Properties predicted by machine learning:

| compound | functional | remark | threshold shift [V] |
|---|---|---|---|
| amorphous SiO2/HfO2 with an oxide layer of 75% Ac and 25% Mo | ML-r²SCAN | a learned potential made the glass; this method failed a lab check; the HfO2 is largely crystalline | -0.53 |
| amorphous SiO2/HfO2 with an oxide layer of 75% Sr and 25% P | ML-r²SCAN | a learned potential made the glass; this method failed a lab check; the HfO2 is largely crystalline | -0.94 |
| a-SiO2/(Ga,Pa)Ox/a-HfO2 (Ga:Pa = 75:25 in the interlayer) | ML-r²SCAN | a learned potential made the glass; this method failed a lab check; the HfO2 is largely crystalline | 0.08 |
| amorphous SiO2/HfO2 with an oxide layer of 75% Sc and 25% Al | ML-r²SCAN | a learned potential made the glass; this method failed a lab check; the HfO2 is largely crystalline | -0.07 |
| amorphous SiO2/HfO2 with an oxide layer of Sm, at 3.6×10¹⁴ cations/cm² | ML-r²SCAN | a learned potential made the glass; this method failed a lab check; the HfO2 is largely crystalline | -0.49 |
| a-SiO2/(Na,Nb)Ox/a-HfO2 (Na:Nb = 50:50 in the interlayer) | ML-r²SCAN | a learned potential made the glass; this method failed a lab check; the HfO2 is largely crystalline | -1.03 |
| amorphous SiO2/HfO2 with an oxide layer of 75% P and 25% Eu | ML-r²SCAN | a learned potential made the glass; this method failed a lab check; the HfO2 is largely crystalline | -0.47 |
| amorphous SiO2/HfO2 with an oxide layer of Gd, at 10.9×10¹⁴ cations/cm² | ML-r²SCAN | a learned potential made the glass; this method failed a lab check; the HfO2 is largely crystalline | -0.45 |
| a-SiO2/(Pr,Ga)Ox/a-HfO2 (Pr:Ga = 75:25 in the interlayer) | ML-r²SCAN | a learned potential made the glass; this method failed a lab check; the HfO2 is largely crystalline | -0.49 |
| a-SiO2/(Al,Pb)Ox/a-HfO2 (Al:Pb = 75:25 in the interlayer) | ML-r²SCAN | a learned potential made the glass; this method failed a lab check; the HfO2 is largely crystalline | -0.21 |
| amorphous SiO2/HfO2 stack with a layer of terbium oxide | ML-r²SCAN | a learned potential made the glass; this method failed a lab check; the HfO2 is largely crystalline | -0.41 |
| a-SiO2/(Dy,V)Ox/a-HfO2 (Dy:V = 50:50 in the interlayer) | ML-r²SCAN | a learned potential made the glass; this method failed a lab check; the HfO2 is largely crystalline | -0.22 |
| a-SiO2/(Po,Nb)Ox/a-HfO2 (Po:Nb = 75:25 in the interlayer) | ML-r²SCAN | a learned potential made the glass; this method failed a lab check; the HfO2 is largely crystalline | -0.86 |
| a-SiO2/(Y,Al)Ox/a-HfO2 (Y:Al = 75:25 in the interlayer) | ML-r²SCAN | a learned potential made the glass; this method failed a lab check; the HfO2 is largely crystalline | -0.29 |
| a-SiO2/(Gd,In)Ox/a-HfO2 (Gd:In = 75:25 in the interlayer) | ML-r²SCAN | a learned potential made the glass; this method failed a lab check; the HfO2 is largely crystalline | -0.37 |
| a-SiO2/(Ho,Po)Ox/a-HfO2 (Ho:Po = 75:25 in the interlayer) | ML-r²SCAN | a learned potential made the glass; this method failed a lab check; the HfO2 is largely crystalline | -0.66 |